Learned estimates of DFT results for materials that may not exist (not simulated directly):

Crystal; Theory; Remark; Valence band lineup (film measured from the substrate) [eV]
potassium fluoride (100)/silicon(110) junction; ML-r²SCAN+rVV10 with HSE06 band edges; -; -4.74
argon(100)/silica(101) (P4_12_12) junction; ML-r²SCAN+rVV10 with HSE06 band edges; -; -0.76
Fm-3m NaH(100) on P21/c La2SiO5(10-1); ML-r²SCAN+rVV10 with HSE06 band edges; -; 1.40
magnesium titanate (10-14)/boron arsenide (110) junction; ML-r²SCAN+rVV10 with HSE06 band edges; -; -4.18
barium hydride bromide (001)/hexagonal cadmium sulfide (11-20) junction; ML-r²SCAN+rVV10 with HSE06 band edges; -; 0.04
tin diselenide (0001)/BaMg2As2(10-11) junction; ML-r²SCAN+rVV10 with HSE06 band edges; -; -0.99
dicalcium stannide (100)/cadmium telluride (110) junction; ML-r²SCAN+rVV10 with HSE06 band edges; -; 1.27
InGaN2(100) [wurtzite (11-20)]/hexagonal molybdenum ditelluride (0001) junction, lattice match 2; ML-r²SCAN+rVV10 with HSE06 band edges; -; -0.32
P42/mnm GeO2(100) on Pmmm KAuO2(001); ML-r²SCAN+rVV10 with HSE06 band edges; -; -3.15
KHgF3(110)/tin disulfide (0001) junction, lattice match 2; ML-r²SCAN+rVV10 with HSE06 band edges; -; 0.42
Fm-3m PbTe(100) on R3m CaTiO3(11-20); ML-r²SCAN+rVV10 with HSE06 band edges; -; 2.81
Bi2Al4O9(010)/barium hexafluorogermanate (11-20) junction; ML-r²SCAN+rVV10 with HSE06 band edges; -; 3.79
magnesium silicon nitride (010)/InGaN2(010) [wurtzite (10-10)] junction; ML-r²SCAN+rVV10 with HSE06 band edges; -; -0.70
CaIn2P2(10-10)/silver indium sulfide (101) junction; ML-r²SCAN+rVV10 with HSE06 band edges; -; 1.62
lead(II) oxide (100)/calcium fluoride (111) junction; ML-r²SCAN+rVV10 with HSE06 band edges; -; 4.14
barium tritelluride (001)/lead fluorobromide (001) junction; ML-r²SCAN+rVV10 with HSE06 band edges; -; 1.31
P212121 ZnO2H2(101) on Fm-3m ScN(100); ML-r²SCAN+rVV10 with HSE06 band edges; -; -3.18
copper gallium sulfide (110)/disilicon dinitride oxide (110) junction; ML-r²SCAN+rVV10 with HSE06 band edges; -; 1.55
strontium carbonate (101)/lead telluride (100) junction; ML-r²SCAN+rVV10 with HSE06 band edges; -; -2.74
silicon(100)/AlInAs2(112) [zincblende (110)] junction; ML-r²SCAN+rVV10 with HSE06 band edges; -; 0.27
silver pertechnetate (101)/MgRh2O4(110) junction; ML-r²SCAN+rVV10 with HSE06 band edges; -; -1.21
R-3c NdAlO3(10-14) on Pnma CaH2(011); ML-r²SCAN+rVV10 with HSE06 band edges; 4f levels left out; -1.38
lutetium pyrosilicate (110)/cubic lanthanum aluminate (110) junction; ML-r²SCAN+rVV10 with HSE06 band edges; -; -0.57
strontium hydride bromide (001)/germanium(111) junction; ML-r²SCAN+rVV10 with HSE06 band edges; -; -2.36
R-3c Ba3W2O9(01-12) on Immm CsS(101); ML-r²SCAN+rVV10 with HSE06 band edges; -; -2.39
strontium pyrotantalate (010)/zinc orthostannate (001) [spinel (100)] junction; ML-r²SCAN+rVV10 with HSE06 band edges; -; -1.19
indium sulfide (001)/potassium antimonide (10-11) junction; ML-r²SCAN+rVV10 with HSE06 band edges; -; -1.76
Fd-3m Si(110) on P-43m Cu3TaSe4(100); ML-r²SCAN+rVV10 with HSE06 band edges; -; 0.65
copper aluminum diselenide (110)/selenium(10-10) junction, lattice match 2; ML-r²SCAN+rVV10 with HSE06 band edges; -; -0.03
Ba2HfS4(001)/Sr3P2O8(01-12) junction, lattice match 2; ML-r²SCAN+rVV10 with HSE06 band edges; -; 2.51
lead tetrafluoride (001)/tetragonal hafnium oxide (100) junction, lattice match 3; ML-r²SCAN+rVV10 with HSE06 band edges; -; -2.86
tungsten disulfide (0001)/copper(I) bromide (110) junction; ML-r²SCAN+rVV10 with HSE06 band edges; -; 0.31